Within ML-r2SCAN meta-GGA, AlSiO₄H (P2₁/c) is found to have an average electron effective mass of 0.43 m_e.
Within ML-r2SCAN meta-GGA, Rb15TaMn21S30 (P-1) is found to have an average electron effective mass of 8.0 m_e.
Within ML-r2SCAN+rVV10, Ag₂NaK₃Sb₂ (Pm) is found to have an average electron effective mass of 0.38 m_e.
YRbH₂Br₈ (P-1) was studied in ML-r2SCAN+rVV10, where its average electron effective mass equals 3.4 m_e.